Predictions of a model fitted to DFT:

Calculations on rhombohedral cuprous ferrite (011̄2)/cuprite cuprous oxide (110) with ML-r²SCAN+rVV10 with HSE06 band edges yield a valence offset (film less substrate) of -0.3 eV.